# Approximate values from a learned model for possibly hypothetical materials (not calculations)

With ML-r²SCAN, we obtain for Ni9Pt2Sb (P-3m1) a colour CIELAB (L*) of 84.2.